## R-3m Bi3Se4(0001) grown on I4/mmm Ba2ZrO4(001)
ML-r²SCAN+rVV10 results
interfacial dipole shift: 0.98 eV

## C4H16Cl10O6Y [Fmm2, #42]
ML-r²SCAN+rVV10 shifted to the HSE06 gap results
threshold energy for direct absorption of 10 per micrometer: 6.23 eV

## Y2AgCoO2Se2 [P-4m2, #115]
ML-r²SCAN results
c-axis electron effective mass: 2.64 m0

## C26H38Ta4NiTe4 [P-1, #2]
ML-r²SCAN+rVV10 results
E(next same-spin CB) − E(lowest CB): 0.09 eV